Q: What does ML-r2SCAN+rVV10 give for Pd(111)/K-terminated KMgF₃(001) (remark: this method failed a lab check)?
A: The work of separation is 0.42 J m-2.

Q: What does ML-r2SCAN+rVV10 give for CoAl(110)/RhSi(001) (remark: this method failed a lab check)?
A: The work of separation is 3.30 J m-2.

Task: estimate the ML-r2SCAN+rVV10 result for TiN(001)/SrMoO₄(001) (remark: this method failed a lab check).
Answer: work of separation 0.86 J m-2

Q: What does ML-r2SCAN+rVV10 give for Sr(111) on ScPO4(100) (zircon structure) (remark: this method failed a lab check)?
A: The work of separation is 0.90 J m-2.

Task: estimate the ML-r2SCAN+rVV10 result for La(001) on YF3(111) (β-YF3 structure) (remark: this method failed a lab check).
Answer: work of separation 0.94 J m-2

Task: estimate the ML-r2SCAN+rVV10 result for Rh(001)/Ta₂C(011̄2) (remark: this method failed a lab check).
Answer: work of separation 5.06 J m-2

Task: estimate the ML-r2SCAN+rVV10 result for K(110)/NiGe(111) (remark: this method failed a lab check).
Answer: work of separation 1.22 J m-2

Q: What does ML-r2SCAN+rVV10 give for TiN(001)/corundum-structured In₂O₃(112̄0) (remark: this method failed a lab check)?
A: The work of separation is 2.02 J m-2.

Task: estimate the ML-r2SCAN+rVV10 result for Cr(110)/WB(110) (remark: this method failed a lab check).
Answer: work of separation 4.32 J m-2

Task: estimate the ML-r2SCAN+rVV10 result for CuPd(110)/LiTaO₃(112̄0) (remark: this method failed a lab check).
Answer: work of separation 1.23 J m-2

Q: What does ML-r2SCAN+rVV10 give for Pt(111)/IrSi(011) (remark: this method failed a lab check)?
A: The work of separation is 3.79 J m-2.

Q: What does ML-r2SCAN+rVV10 give for CuZn(110)/Ta₂Si(101) (remark: this method failed a lab check)?
A: The work of separation is 3.48 J m-2.

Task: estimate the ML-r2SCAN+rVV10 result for V(110)/NiSi₂(111) (remark: this method failed a lab check).
Answer: work of separation 4.03 J m-2

Task: estimate the ML-r2SCAN+rVV10 result for Cu₃Au(111)/LaOCl(001) (remark: this method failed a lab check).
Answer: work of separation 0.41 J m-2

Task: estimate the ML-r2SCAN+rVV10 result for Al₃Sc(111)/VN(110) (remark: this method failed a lab check).
Answer: work of separation 3.06 J m-2

Q: What does ML-r2SCAN+rVV10 give for Cr(110)/B-terminated VB₂(0001) (remark: this method failed a lab check)?
A: The work of separation is 5.18 J m-2.

Task: estimate the ML-r2SCAN+rVV10 result for Ag(111)/Ta₂C(0001) (remark: this method failed a lab check).
Answer: work of separation 3.32 J m-2

Q: What does ML-r2SCAN+rVV10 give for In(101) on Ca-ended CaSnO3(010) (orthorhombic perovskite structure) (remark: this method failed a lab check)?
A: The work of separation is 0.71 J m-2.

Q: What does ML-r2SCAN+rVV10 give for Cu(111)/tetragonal zirconia-structured ZrO₂(001) (remark: this method failed a lab check)?
A: The work of separation is 0.88 J m-2.

Q: What does ML-r2SCAN+rVV10 give for Mo(110)/Li₂O(111) (remark: this method failed a lab check)?
A: The work of separation is 0.65 J m-2.

Q: What does ML-r2SCAN+rVV10 give for Au(001)/LaInO₃(100) (remark: this method failed a lab check)?
A: The work of separation is 1.07 J m-2.

Q: What does ML-r2SCAN+rVV10 give for NiAl(110)/B₂O₃(011̄1) (remark: this method failed a lab check)?
A: The work of separation is 0.27 J m-2.

Task: estimate the ML-r2SCAN+rVV10 result for Ni(111)/NiSi(210) (remark: this method failed a lab check).
Answer: work of separation 3.78 J m-2

Q: What does ML-r2SCAN+rVV10 give for Re(0001)/CaZrO₃(001) (remark: this method failed a lab check)?
A: The work of separation is 1.69 J m-2.

Q: What does ML-r2SCAN+rVV10 give for Pt(111) on WSi2(101) (molybdenum disilicide structure) (remark: this method failed a lab check)?
A: The work of separation is 4.45 J m-2.

Task: estimate the ML-r2SCAN+rVV10 result for K(110)/brookite-structured TiO₂(110) (remark: this method failed a lab check).
Answer: work of separation 1.18 J m-2

Q: What does ML-r2SCAN+rVV10 give for Pd(111)/B-terminated MgB₂(101̄4) (remark: this method failed a lab check)?
A: The work of separation is 3.43 J m-2.

Task: estimate the ML-r2SCAN+rVV10 result for Al(001)/Al-terminated Ti₂AlN(0001) (remark: this method failed a lab check).
Answer: work of separation 2.26 J m-2

Q: What does ML-r2SCAN+rVV10 give for Co(0001)/MoO₂(100) (remark: this method failed a lab check)?
A: The work of separation is 1.93 J m-2.

Q: What does ML-r2SCAN+rVV10 give for Rh(001)/Ga-terminated Ti₂GaC(0001) (remark: this method failed a lab check)?
A: The work of separation is 4.99 J m-2.

Task: estimate the ML-r2SCAN+rVV10 result for Pd(111)/Ni₂B(101) (remark: this method failed a lab check).
Answer: work of separation 4.07 J m-2

Q: What does ML-r2SCAN+rVV10 give for Cu(001)/TiSi(001) (remark: this method failed a lab check)?
A: The work of separation is 3.08 J m-2.